Values estimated by a neural network for materials that may not exist

- YF3 in Pnma, Ca-for-Y substitution (CaY): an ML model of the study of a defect (r²SCAN, against HSE06's band edges, with one trapped carrier's self-interaction removed) (remark: further charges may be stable) defect's formation energy in mid-gap, under the growth that favours it -1.93 eV